Surrogate-model predictions

Formula & Functional & Remark & Work of separation [J/m²] \\
\hline
Ta(110) on Li2SiO3(100) (lithium metasilicate structure) & ML-estimated r²SCAN+rVV10 & this method failed a lab check: a work of adhesion's change between two substrates & 0.81 \\
Pnma GdAlO3(100) on F-43m GaSb(110) & ML-estimated r²SCAN+rVV10 & - & 0.51 \\
Fm-3m Ni(111) on R-3c Ga2O3(0001) & ML-estimated r²SCAN+rVV10 & this method failed a lab check: work of separation & 1.54 \\
orthorhombic ScSi(010) deposited on fluorite-type DyH$_2$(111) & ML-estimated r²SCAN+rVV10 & - & 1.46 \\
orthorhombic Ag$_3$Sn(021) deposited on tetragonal LaCuOS(101) & ML-estimated r²SCAN+rVV10 & this method failed a lab check: work of separation & 0.81 \\
I4/mcm Hf2Si(101) on P6/mmm AlB2(10-11) & ML-estimated r²SCAN+rVV10 & - & 3.37 \\
tetragonal Mo$_3$B$_2$(201) deposited on cubic VN(100) & ML-estimated r²SCAN+rVV10 & - & 2.38 \\
Pb(001) on KMgF3(110) (cubic perovskite structure) & ML-estimated r²SCAN+rVV10 & this method failed a lab check: a work of adhesion's change between two substrates & 0.31 \\